Estimates only: a machine-learned model predicted what each named method would give, and no value below is a calculation or measurement. Some random noise has been added.

For the binding energy (positive if they attract) (between neutral defects) for Zn at the Ge position complexed with Cu at the Si position in zinc-blende Si0.5Ge0.5 (F-43m, ordered alloy structure), the surrogate hybrid DFT (HSE06) value is 0.7 eV.
At the surrogate DFT (r2SCAN) level, the separation energy per unit area (after relaxation, impurity kept on the side that minimizes the energy) for Ba(110) in contact with Y-terminated YB2(11-21) across an interface containing hydrogen at a dose of 5.4e14 cm^-2 (remark: not checked against measurements) is 1.06 J/m².
In the surrogate DFT (r2SCAN) description of the N_Si substitutional defect in the interfacial region of TaB2/Si(111) (remark: an idealized interface), the segregation energy per atom (most stable interface position minus a position inside the semiconductor) is -2.75 eV.
Result for interstitial Au next to interstitial B in diamond-cubic Ge (Fd-3m), surrogate hybrid DFT (HSE06) level, binding energy (> 0 is attractive) for neutral pair from neutral constituents: 1.3 eV.
Here the relaxed work of separation (impurity left on the energetically preferred surface) for the Bi(0001)/Nb2O5(111) boundary decorated with 10.9 carbon atoms per square nanometre (remark: this method failed a lab check: a work of adhesion's change between two substrates) is given by surrogate r2SCAN+rVV10 as 0.5 J/m².
The surrogate DFT (r2SCAN) relaxed work of separation for corundum-structured Al2O3(0001) coated with Bi(0001), with chlorine at a dose of 1.1e15 cm^-2 at the boundary (remark: not checked against measurements) is 0.7 J/m².
The surrogate hybrid DFT (HSE06) binding energy (positive if they attract) (between neutral defects) for the complex formed by a strontium substitutional and an interstitial molybdenum atom in diamond cubic Si (Fd3̄m) is 2.5 eV.
The table lists the surrogate DFT (r2SCAN) work of separation (relaxed separated slabs minus the joined interface, per unit area, with the impurity on its preferred side) for an interface holding an amount of zirconium equivalent to 0.33 ML between TiN(001) and baddeleyite-structured HfO2(111) (remark: not checked against measurements) as 1.5 J/m².
Using surrogate hybrid DFT (HSE06), we find that the binding energy of the complex for neutral defects (positive means attraction) for Co on Si's site next to O on Ge's site in zinc-blende SiGe (F-43m, an ordered alloy) is about 2.0 eV.
In surrogate hybrid DFT (HSE06), the pairing energy (> 0 is attractive) for neutral defects associated with the Se_Ge-Ta_Si complex in zinc-blende SiGe (an ordered alloy) is 1.43 eV.
Here the segregation energy (final minus initial energy as the dopant leaves the semiconductor interior for the best interface site) for an interstitial scandium atom at an interface site in the ScSi/Ge(001) stack (remark: an idealized interface) is given by surrogate DFT (r2SCAN) as -2.2 eV.
Within the surrogate hybrid DFT (HSE06) approximation, the binding energy (positive if they attract) (between neutral defects) for the complex formed by a molybdenum interstitial defect and a sodium interstitial defect in hafnon (hafnium(IV) silicate) takes the value 0.57 eV.
The binding energy of the complex (neutral defects, isolated defects minus complex) obtained with surrogate hybrid DFT (HSE06) for a B atom occupying a Sn lattice site next to F at an interstitial site (B_Sn–F_i) in rutile SnO2 is about 1.91 eV.
Entry for the copper-tungsten pair (Cu<sub>i</sub>–W<sub>i</sub>) in aluminium arsenide (AlAs): surrogate hybrid DFT (HSE06) pair binding energy for neutral defects (positive = bound) = about 0.51 eV.
Modelling the W(110)/α-cristobalite-structured SiO2(111) interface after the addition of a sheet density of 1.1e15 fluorine atoms per cm² (remark: this method failed a lab check: a work of adhesion's change between two substrates) with surrogate r2SCAN+rVV10, one finds that the relaxed work of separation is about 0.7 J/m².
The surrogate DFT (r2SCAN) interface segregation energy for interstitial fluorine at the buried interface of Pb-covered Si(110) (remark: an idealized interface) is -2.3 eV.
The pairing energy (neutral defects, positive means attraction) that surrogate hybrid DFT (HSE06) assigns to a F–Mg defect pair (F_O–Mg_Hf) in HfSiO4 (I41/amd) is about 6.5 eV.
